compound  symmetry  system  method  remark  result
a-Si–Mg–Ta–O–N (22.2 at.% Si, 8.4 at.% Mg, 7.7 at.% Ta, 41.4 at.% O and 20.4 at.% N)  -  -  ML-DFT (r2SCAN)  a learned potential made the glass  form. energy -2.24 eV atom⁻¹
HfMoFe4  Cm  (20-1) surface  ML-r²SCAN+rVV10  -  surface energy 2.90 J m⁻²
RbMg3Al4  P4/mmm, #123  -  ML-DFT (r2SCAN)  -  bulk modulus K 33.6 GPa
tetragonal ZnSnP2(110)/cubic CuBr(110)  -  -  ML-r²SCAN+rVV10  this method failed a lab check  interfacial work of separation 1.08 J m⁻²
La7MnTeIrS8  P2/m, #10  -  ML-r²SCAN+rVV10  -  predicted band gap Eg 0.00 eV
ordered Cs0.8Li2.2Sb  P42/mbc, #135  -  ML-r²SCAN+rVV10  -  mh* 0.67 m_0
amorphous Zn60La21Ge19 oxide  -  -  ML-DFT (r2SCAN)  a learned potential made the glass  static relative permittivity 14.9
TiPd3  P63/mmc, #194  paired Pd-on-Ti and Ti-on-Pd antisites, charge: 0  ML-DFT (r2SCAN)  -  antisite pair formation energy (nearby sites) 1.53 eV
a-SbSeS (atomic ratio Sb:Se:S = 33:43:24)  -  -  ML-r²SCAN+rVV10  a learned potential made the glass  energy of formation from the elements -0.13 eV atom⁻¹
LaTi2ZnInRh(100) surface  P1, #1  -  ML-DFT (r2SCAN)  -  vacuum work function 3.59 eV
BiInWO6  P1  -  ML-DFT (r2SCAN)  -  bulk modulus K 96 GPa
β-Ca  -  dilute Al dopant  ML-DFT (r2SCAN)  -  solution energy E_sol (elemental solute reference) 0.03 eV
interface between MgLa and GaAs(001)  -  -  ML-DFT (r2SCAN)  -  interface energy E_int -2.28 J m⁻²
Pd5Ag2(0001) surface  R-3m, #166  -  ML-DFT (r2SCAN)  -  surface energy 1.27 J m⁻²
BaTi2O5  C2/m, #12  substitutional erbium on the titanium site  ML-hybrid DFT (HSE06)  further charges may be stable; 4f levels left out  acceptor ionization energy (0/-) 0.65 eV
Sc2TbN3  P-3m1  (0001) surface  an ML model of the study of adsorption in HSE06+D4 (starting from r²SCAN's structures)  -  COOH adsorption energy (HSE06+D4) -2.06 eV
Cd3(AsO4)2  P21/c, #14  substitutional lithium on the cadmium site  ML-hybrid DFT (HSE06)  further charges may be stable  acceptor ionization energy (0/-) 0.68 eV
Pt2La2O7  Fd-3m, #227  -  ML-DFT (r2SCAN)  -  clamped-ion dielectric permittivity ε(∞) 6.88
Hf9Pd4Ni  P63/mmc  -  ML-DFT (r2SCAN)  -  enthalpy of formation -0.46 eV atom⁻¹
a-Hf–Pb–Zr–O (20.4 at.% Hf, 11.1 at.% Pb, 5.6 at.% Zr and 63 at.% O)  -  -  ML-DFT (r2SCAN)  a learned potential made the glass  static relative permittivity 21.3
La4Cu4Bi3Pt12Rh2  C2, #5  -  ML-DFT (r2SCAN)  -  intrinsic resistivity at 300 K 68 μΩ·cm
monoclinic Gd3BiO3(100)/tetragonal WSi2(001), coincidence cell 3  -  -  ML-r²SCAN+rVV10  this method failed a lab check  interfacial work of separation 1.81 J m⁻²
CaZn3(CO3)4  R32  O vacancy  ML-r²SCAN with HSE06 band edges  further charges may be stable  acceptor ionization energy (0/-) 4.98 eV
SmCu5Rh2  I4/mmm, #139  -  ML-DFT (r2SCAN)  -  intrinsic resistivity at 300 K 16.9 μΩ·cm